Values estimated by a neural network for possibly hypothetical materials (not first-principles results).

Formula & Space group & Method & Estimated bandgap energy [eV] \\
\hline
La4Fe5Si4O22 & P-1, triclinic & ML-hybrid DFT (HSE06) & 1.67 \\